crystal  symmetry  case  method  remark  result
interface between Cr3Nb and a-SiO2  -  -  ML-r²SCAN  a learned potential made the glass; this method failed a lab check  effective work function 3.94 eV
amorphous tantalum-copper-nickel (56 at.% Ta, 40 at.% Cu and 4 at.% Ni)  -  -  ML-r²SCAN  a learned potential made the glass  formation energy 0.16 eV/atom
amorphous aluminum-tellurium-selenium (29 at.% Al, 14 at.% Te and 57 at.% Se)  -  -  ML-r2SCAN+rVV10  a learned potential made the glass  Young's modulus 26.3 GPa
orthorhombic Ca2Sn (101)/pyrochlore La2Zr2O7 (110)  -  -  ML-r2SCAN+rVV10  this method failed a lab check  work of separation 1.00 J/m²
VB (111) covered by Ni (001)  -  -  ML-r2SCAN+rVV10  this method failed a lab check  work of separation 5.09 J/m²
Si0.46875Ge0.53125/Si0.03125Ge0.96875 (substrate: Si(110))  -  -  ML-HSE06 with spin–orbit coupling  this method failed a lab check  electron barrier from the first layer into the second 0.04 eV
C6Li8IN3O2  Pbcn  -  ML-r2SCAN+rVV10  -  hole mass 3.7 m_e
cubic BaF2 (110)/tetragonal MoO2 (101)  -  -  ML-r2SCAN+rVV10  this method failed a lab check  work of separation 0.96 J/m²
Zr2ZnAl  I4/mmm, #139  -  ML-r²SCAN  -  formation energy -0.37 eV/atom
V3Pd2Se  I4/mmm, #139  -  ML-r²SCAN  -  bulk modulus 78 GPa
Al2(CN2)3  R-3c  (01-12) surface, from the bulk band edges  ML-r²SCAN  -  ionization energy 7.19 eV
Cu2GeTeS2  Imm2, #44  Ni_Cu defect  an ML model of the study of a defect (r2SCAN, against HSE06's band edges)  further charges may be stable  defect's formation energy in mid-gap, under the growth that favours it 0.68 eV
Ge2Ti4O9F2  C2/m, #12  (010) slab  ML-r2SCAN+rVV10  -  ionization energy 6.37 eV
Ba3In3P5  R-3c  (10-11) surface, from the bulk band edges  ML-r2SCAN+rVV10  -  ionization energy 3.87 eV
BaO-terminated BaZrO3 (001) covered by Ir (111)  -  -  ML-r2SCAN+rVV10  this method failed a lab check  work of separation 0.85 J/m²
Zr5Ge3/Si (110) contact, with Hf segregated at the interface  -  -  ML-r2SCAN with HSE06 band edges  this method failed a lab check  electron barrier 0.28 eV